Surrogate-model predictions

Formula; Case; Functional; Remark; Thermodynamic 0/-1 level above the valence band [eV]
rhombohedral LaAlO3; Ta replacing a La atom paired with a F_i interstitial; ML-HSE06; shallow levels aren't counted; 4.67